Compound	Symmetry	Functional	ΔE to next CB [eV]
YMg2H7	P41212	ML-r2SCAN	0.04
NaPN2	C2/c	ML-r2SCAN	0.75
CsK2BaCl5	Immm	ML-r2SCAN+rVV10	0.54
Zr(SO4)2 (zirconium disulfate)	P2_1/c	ML-r2SCAN	0.01
YVO2(SeO3)2	P2_1/m	ML-r2SCAN	0.02
Rb2CeI6	R-3	ML-r2SCAN+rVV10	0.08
C16H13F6Ta5O	P1	ML-r2SCAN+rVV10	0.16
V3O6(SbO4)	P-4m2	ML-r2SCAN+rVV10	0.04
Sr2GeSe4	Ama2	ML-r2SCAN+rVV10	0.65
CsScO2	R-3m	ML-r2SCAN	1.96
CeThN2Po	I4mm	ML-r2SCAN	0.07
RbMgF3 (rubidium magnesium trifluoride)	Pm-3m	ML-r2SCAN	2.61
MgZn2Se3	Cc	ML-r2SCAN+rVV10	1.13
Ge6H4N2S3	Cc	ML-r2SCAN+rVV10	0.07
Ga3BS6	Cmc2_1	ML-r2SCAN	0.12
BaSnHF7	C2	ML-r2SCAN	2.40